Surrogate-model predictions

| crystal | theory | remark | work of separation W_sep [J/m^2] |
|---|---|---|---|
| rhombohedral RbLuSe2 (10-14)/pyroxene-type BiGaO3 (001) junction | ML-estimated r²SCAN+rVV10 | - | 0.71 |
| hexagonal TaS2 (0001)/CrSi2-type TaGe2 (10-10) junction | ML-estimated r²SCAN+rVV10 | - | 1.67 |
| F-43m ZnTe(111)B on R-3m Sb2Te2Se(0001) | ML-estimated r²SCAN+rVV10 | - | 0.27 |
| bcc Cs (110)/fcc Cu (111) junction | ML-estimated r²SCAN+rVV10 | - | 0.96 |
| cubic Pd16S7 (110)/cubic BP (110) junction | ML-estimated r²SCAN+rVV10 | this method failed a lab check: work of separation | 2.65 |
| cubic TmAu (111)/tetragonal SnO2 (101) junction | ML-estimated r²SCAN+rVV10 | this method failed a lab check: work of separation | 3.72 |
| body-centered cubic K (111)/hexagonal Dy (10-11) junction | ML-estimated r²SCAN+rVV10 | - | 0.62 |
| cubic Ca (111)/tetragonal KAlF4 (001) junction | ML-estimated r²SCAN+rVV10 | this method failed a lab check: work of separation | 0.07 |
| hexagonal Al5C3N (0001)/cubic CsF (100) junction | ML-estimated r²SCAN+rVV10 | - | 0.59 |
| tetragonal PdHg (111)/body-centered cubic Na (110) junction | ML-estimated r²SCAN+rVV10 | - | 1.54 |
| NbSi2 (11−21) (C40 type) covered by W (110) | ML-estimated r²SCAN+rVV10 | this method has passed no lab check, and failed one on pairs that react | 4.62 |
| cubic C (111)/rhombohedral CdCl2 (0001) junction | ML-estimated r²SCAN+rVV10 | - | 0.13 |
| R-3m CaCN2(01-12) on I-42m Cu2ZnGeS4(001) | ML-estimated r²SCAN+rVV10 | - | 0.62 |
| trigonal CaZn2P2 (0001)/cubic BaSnO3 (100) junction | ML-estimated r²SCAN+rVV10 | - | 1 |
| Pm-3m Pd3Sn(111) on Pnma ScAlO3(110) | ML-estimated r²SCAN+rVV10 | this method failed a lab check: work of separation | 0.99 |
| hexagonal Zr3Al3C5 (0001)/tetragonal Zr2Ni (110) junction | ML-estimated r²SCAN+rVV10 | - | 3.21 |
| CsCl-type YAg (111)/rhombohedral Y2C (0001) junction | ML-estimated r²SCAN+rVV10 | - | 2.07 |
| Immm K2PtS2(001) on P41212 SiO2(001) | ML-estimated r²SCAN+rVV10 | - | 0.88 |
| monoclinic Pd7Se2 (001)/monoclinic HfSe3 (10-1) junction | ML-estimated r²SCAN+rVV10 | this method failed a lab check: work of separation | 1.12 |
| Fm-3m LaSb(100) on I4/mmm VNi3(001) | ML-estimated r²SCAN+rVV10 | - | 2.37 |
| P63/mmc Ti3Al(10-10) on Fm-3m LaTe(100) | ML-estimated r²SCAN+rVV10 | - | 2.15 |
| tetragonal NbRu (110)/hexagonal MoP (10-10) junction | ML-estimated r²SCAN+rVV10 | - | 4.22 |
| cubic TaC (100)/tetragonal InGaSb2 (100) [zincblende (110)] junction | ML-estimated r²SCAN+rVV10 | this method failed a lab check: work of separation | 0.8 |
| hexagonal Ru (0001)/tetragonal Nb5Se4 (110) junction | ML-estimated r²SCAN+rVV10 | - | 2.61 |